Surrogate-model predictions for possibly hypothetical materials:

With ML-HSE06 + SOC, we obtain for a GaSb0.75As0.25/Al0.6875In0.3125As heterostructure on a (001) GaSb substrate (remark: this method failed a lab check) a barrier height for electrons going from GaAs0.25Sb0.75 to In0.3125Al0.6875As of 0.24 eV.